Estimates for ideal, clean interfaces

formula	method	remark	result
Ta₃Al₂C(110)/Ti₃AlC(110) stack	estimated r²SCAN+rVV10	-	work of interfacial separation 4.5 J/m^2
P63/mmc Cr2AlC(0001) on I41md TaAs(001)	estimated r²SCAN+rVV10	-	work of interfacial separation 5.3 J/m^2
CuAu₃(110)/Ca₃SiO(100) stack	estimated r²SCAN+rVV10	this method failed a lab check: work of separation	work of interfacial separation 2.5 J/m^2
Pt(111) on top of scheelite-structured HfGeO₄(001)	estimated r²SCAN+rVV10	this method failed a lab check: a work of adhesion's change between two substrates	work of separation (WoS) 1.1 J/m^2
P63/mmc La(0001) on Fd-3m C(111)	estimated r²SCAN+rVV10	this method failed a lab check: work of separation	work of interfacial separation 4.5 J/m^2
La(111) on top of Mo-terminated A15-structured Mo₃Si(001)	estimated r²SCAN+rVV10	this method has passed no lab check, and failed one on pairs that react	work of separation (WoS) 3 J/m^2
V₃Sn(100)/Al(111) stack	estimated r²SCAN+rVV10	-	work of interfacial separation 3.1 J/m^2
R32 Ni3Se2(10-11) on P21/m ZrTe3(001)	estimated r²SCAN+rVV10	-	work of interfacial separation 0.5 J/m^2